Values estimated by a neural network for materials that may not exist

Within ML-r2SCAN+rVV10, orthorhombic Hg$_2$CdTe$_2$S (space group Cmc2$_1$) is found to have a mean lattice thermal conductivity with one isotope of each element at 300 K by the Boltzmann equation in r2SCAN of 0.42 W/(m K).
tetragonal Zr$_2$TiO$_6$ (space group P4$_2$/mnm) was studied in ML-r²SCAN, where its mean lattice thermal conductivity with one isotope of each element at 300 K by the Boltzmann equation in r2SCAN equals 4.8 W/(m K).
monoclinic MgZnNiPtS$_4$ (space group Pc) was studied in ML-r²SCAN, where its mean lattice thermal conductivity with one isotope of each element at 300 K by the Boltzmann equation in r2SCAN equals 8.1 W/(m K).
Within ML-r²SCAN, triclinic LaAl$_3$O$_6$ (space group P$\bar{1}$) (at 300 kelvin) is found to have an isotopically pure lattice thermal conductivity of 6.9 W/(m K).
Within ML-r²SCAN, monoclinic Ag$_7$NbS$_6$ (space group Pc) is found to have a mean lattice thermal conductivity with one isotope of each element at 300 K by the Boltzmann equation in r2SCAN of 0.283 W/(m K).
monoclinic SnB$_3$O$_6$ (space group P2) (at 300 kelvin) was studied in ML-r²SCAN, where its isotopically pure lattice thermal conductivity equals 2.94 W/(m K).
Within ML-r²SCAN, cubic Ca$_3$CdS$_4$ (space group P$\bar{4}$3m) is found to have a mean lattice thermal conductivity with one isotope of each element at 300 K by the Boltzmann equation in r2SCAN of 5.7 W/(m K).
Within ML-r2SCAN+rVV10, monoclinic Bi$_3$CrSe$_6$ (space group P2$_1$/m) (at 300 kelvin) is found to have an isotopically pure lattice thermal conductivity of 0.84 W/(m K).
Within ML-r²SCAN, tetragonal Ba$_2$BiTaO$_6$ (space group P4/m) is found to have a mean lattice thermal conductivity with one isotope of each element at 300 K by the Boltzmann equation in r2SCAN of 1.67 W/(m K).
rhombohedral LaAl(BO$_3$)$_2$ (space group R$\bar{3}$) was studied in ML-r²SCAN, where its mean lattice thermal conductivity with one isotope of each element at 300 K by the Boltzmann equation in r2SCAN equals 5.4 W/(m K).
InSi2AgTeS4 (space group P-4) (at 300 K) was studied in ML-r2SCAN+rVV10, where its isotopically pure lattice thermal conductivity equals 1.02 W/(m K).
Within ML-r²SCAN, rhombohedral In$_6$TeO$_{12}$ (space group R$\bar{3}$) is found to have a mean lattice thermal conductivity with one isotope of each element at 300 K by the Boltzmann equation in r2SCAN of 5.2 W/(m K).